Predictions of a model fitted to DFT for materials that may not exist (not first-principles results).

a-As–Te (31 at.% As and 69 at.% Te) | an ML model of a learned potential | density ρ: 5.6 g/cm³
a-Ga-Ti-Y-O-N (cation ratio Ga:Ti:Y = 58:22:20, N/(N+O) = 0.12) | an ML model of a learned potential | density ρ: 4.6 g/cm³
a-TaAlOx (Ta:Al = 58:42) | an ML model of a learned potential | density ρ: 5.6 g/cm³
a-Ta-Si-Ti-O-N (cation ratio Ta:Si:Ti = 47:47:6, N/(N+O) = 0.19) | an ML model of a learned potential | density ρ: 4.9 g/cm³
a-Ge–Sb–S (28 at.% Ge, 8 at.% Sb and 64 at.% S) | an ML model of a learned potential | density ρ: 2.9 g/cm³
a-Si–As–Te–Se (7 at.% Si, 60 at.% As, 8 at.% Te and 25 at.% Se) | an ML model of a learned potential | density ρ: 4.3 g/cm³
amorphous Si40Se60 | an ML model of a learned potential | density ρ: 3.0 g/cm³
a-Si–Se (32 at.% Si and 68 at.% Se) | an ML model of a learned potential | density ρ: 3.0 g/cm³
a-LaAlSiTaOx (La:Al:Si:Ta = 47:27:20:6) | an ML model of a learned potential | density ρ: 5.0 g/cm³
a-SiAlLaOx (Si:Al:La = 52:34:14) | an ML model of a learned potential | density ρ: 3.0 g/cm³
a-As–Te–Se–S (38 at.% As, 31 at.% Te, 15 at.% Se and 16 at.% S) | an ML model of a learned potential | density ρ: 4.6 g/cm³
a-AlYSiOx (Al:Y:Si = 65:27:8) | an ML model of a learned potential | density ρ: 3.6 g/cm³
a-SiYOx (Si:Y = 75:25) | an ML model of a learned potential | density ρ: 2.9 g/cm³
amorphous Sb83Mg17 oxynitride with 9% N | an ML model of a learned potential | density ρ: 4.8 g/cm³
a-TiSiMgSrOx (Ti:Si:Mg:Sr = 49:28:20:3) | an ML model of a learned potential | density ρ: 3.5 g/cm³
a-Ge–As–Se (23 at.% Ge, 24 at.% As and 53 at.% Se) | an ML model of a learned potential | density ρ: 4.2 g/cm³
amorphous Al58Te30Ta12 oxide | an ML model of a learned potential | density ρ: 4.3 g/cm³
a-Si-Ta-O-N (cation ratio Si:Ta = 94:6, N/(N+O) = 0.15) | an ML model of a learned potential | density ρ: 2.7 g/cm³
a-Sc-O-N (N/(N+O) = 0.2) | an ML model of a learned potential | density ρ: 3.9 g/cm³
a-Si–As–Te–Se (12 at.% Si, 22 at.% As, 11 at.% Te and 55 at.% Se) | an ML model of a learned potential | density ρ: 4.0 g/cm³
a-Al-Si-Ti-O-N (cation ratio Al:Si:Ti = 69:27:4, N/(N+O) = 0.37) | an ML model of a learned potential | density ρ: 2.9 g/cm³
amorphous Te33Sb19Si48 | an ML model of a learned potential | density ρ: 4.5 g/cm³
a-Si-Y-O-N (cation ratio Si:Y = 75:25, N/(N+O) = 0.38) | an ML model of a learned potential | density ρ: 3.4 g/cm³
amorphous silicon scandium yttrium oxide (Sc/(Si+Sc+Y) = 0.15, Y/(Si+Sc+Y) = 0.04) | an ML model of a learned potential | density ρ: 2.4 g/cm³
a-Si–As–Sb–Te (16 at.% Si, 30 at.% As, 17 at.% Sb and 37 at.% Te) | an ML model of a learned potential | density ρ: 5.0 g/cm³
amorphous Si14Ga10Sb13S63 | an ML model of a learned potential | density ρ: 2.8 g/cm³
a-Ge–Si–Se (25 at.% Ge, 17 at.% Si and 58 at.% Se) | an ML model of a learned potential | density ρ: 3.9 g/cm³
a-SiScOx (Si:Sc = 57:43) | an ML model of a learned potential | density ρ: 2.8 g/cm³
a-As–Te–Se (27 at.% As, 65 at.% Te and 8 at.% Se) | an ML model of a learned potential | density ρ: 5.4 g/cm³
amorphous Al71La15Si14 oxide | an ML model of a learned potential | density ρ: 3.5 g/cm³
a-Si-Al-Ti-O-N (cation ratio Si:Al:Ti = 56:26:18, N/(N+O) = 0.27) | an ML model of a learned potential | density ρ: 2.8 g/cm³
a-Si-La-Sc-O-N (cation ratio Si:La:Sc = 55:29:16, N/(N+O) = 0.14) | an ML model of a learned potential | density ρ: 4.0 g/cm³